# Surrogate-model predictions

Sc2FeC2 (I4/mmm)
functional: ML-r²SCAN
estimated band gap: 0.00 eV

K₂NaInAs₂ (potassium sodium indium arsenide) (Cmce), interstitial arsenic
functional: ML-r²SCAN+rVV10 with HSE06 band edges
remark: further charges may be stable
transition level above valence band (+1/0): 0.55 eV

SrCaLaBiO6 (Pc), (010) surface
functional: ML-r²SCAN
ionization energy: 5.69 eV

In₀.₂₅Al₀.₄₃₇₅Ga₀.₃₁₂₅As₀.₅P₀.₅/GaAs₁₋ₓPₓ (x = 0.4375) heterostructure on GaAs(001)
functional: ML-HSE06+SOC
remark: this method failed a lab check
hole barrier from the first layer into the second: -0.32 eV

MgAlSbTe (R3m)
functional: ML-r²SCAN+rVV10, without spin-orbit coupling, averaged at 300 K, over all directions
mean hole mass: 0.54 mₑ

SrTiO₃/NaTaO₃ heterostructure on KTaO₃(001)
functional: an ML model of a dielectric-dependent hybrid+SOC
remark: this method failed a lab check
hole barrier from the first layer into the second: 0.42 eV

largely disordered W3Ni on amorphous HfO2 with 4.5 O/nm² between them
functional: ML-r²SCAN
remark: a learned potential made the glass; this method failed a lab check
effective work function: 4.35 eV

GeS2 (Fdd2), C on S's site
functional: ML-HSE06
remark: further charges may be stable
transition level above valence band (0/-1): 2.05 eV

BeCuNaSiS₄ (I-4), hafnium incorporated on the copper sublattice
functional: an ML model of the study of a defect (r²SCAN, against HSE06's band edges)
remark: further charges may be stable
defect's formation energy in mid-gap, under the growth that favours it: 4.42 eV

Mg₁₂Zn₂Sb₄Pd₅ (P2/c)
functional: ML-r²SCAN
plasma frequency: 3.08 eV

GaAs₁₋ₓPₓ (x = 0.375)/ZnₓMg₁₋ₓS (x = 0.0625) heterostructure on Ge(110)
functional: ML-HSE06+SOC
remark: this method failed a lab check
electron barrier from the first layer into the second: 0.36 eV

amorphous 53.5SiO₂-28.9MgO-7Sc₂O₃-10.7TiO₂ (mol%)
functional: ML-r²SCAN
remark: a learned potential made the glass
formation energy: -3.04 eV/atom

Ba-doped Rh at 400 K
functional: ML-r²SCAN
free energy of segregation to grain boundaries: -2.18 eV

a-Si₀.₈₆Y₀.₁₄O₁.₂₆₄N₀.₄₄₄
functional: ML-r²SCAN
remark: a learned potential made the glass
formation energy: -2.46 eV/atom

Ca₂SrGe₃Se₆ (P2₁/c)
functional: ML-r²SCAN
remark: without LO-TO splitting
highest zone-center phonon frequency: 245 cm-1

Hf2Si on GaAs(001)
functional: ML-r²SCAN with HSE06 band edges
remark: this method failed a lab check
electron barrier: 0.54 eV

MgPt7Si2 (I4/mmm), (112) surface
functional: ML-r²SCAN+rVV10
surface energy: 2.10 J/m2

PtPb4 on c-BN(001)
functional: ML-r²SCAN with HSE06 band edges
remark: this method failed a lab check
electron barrier: 3.07 eV

Al(HSeO3)(SeO3) (Cc), C on O's site
functional: ML-DD-RSH-CAM
remark: further charges may be stable
transition level above valence band (+1/0): 3.76 eV

SrZn₂As₂(10-11)/CuInS₂(110)
functional: ML-r²SCAN+rVV10
remark: this method failed a lab check
work of separation: 0.64 J/m²

MgMoO₃ (magnesium molybdenum oxide) (Pnma)
functional: ML-r²SCAN+U
mean electron effective mass: 1.84 m_e

PdGeSO6 (P-31c)
functional: ML-HSE06
estimated band gap: 3.38 eV

Mn-Pt-Zn compound MnPt₃Zn₂ (P4/mmm)
functional: ML-r²SCAN
estimated band gap: 0.00 eV

C₇H₃NO₄Zn(100) (Pna2₁), from the bulk band edges
functional: ML-r²SCAN
ionization energy: 6.84 eV

Ir-Mg-In compound Ir₅MgIn₄ (P4/mmm)
functional: ML-r²SCAN
shear modulus: 82 GPa

Mg₂Ge(110)/Cu₂WS₄(001) stack
functional: ML-r²SCAN+rVV10 with HSE06 band edges
valence offset (film less substrate): 1.84 eV

KTaO₃/BaₓSr₁₋ₓZrO₃ (x = 0.5) heterostructure on La₀.₅Bi₀.₅ScO₃(001)
functional: an ML model of a dielectric-dependent hybrid+SOC
remark: this method failed a lab check
electron barrier from the first layer into the second: 1.56 eV

Li3LaP2 (P-3m1)
functional: ML-r²SCAN
electronic permittivity by r2SCAN: 10.0

Mn-Sn-Zr compound Mn₃SnZr (Pm-3m), one manganese and one tin atom with their lattice sites swapped, charge: 0
functional: ML-r²SCAN
energy to exchange two nearby atoms: 1.52 eV

Sn(101)/tetragonal GeO₂(100), lattice match 3
functional: ML-r²SCAN+rVV10
remark: this method failed a lab check
work of separation: 0.52 J/m²

Zr3Pt3As4 (R3)
functional: ML-HSE06
estimated band gap: 1.05 eV

La2ScIn (P4/mmm), (111) surface
functional: ML-r²SCAN
surface energy: 0.85 J/m2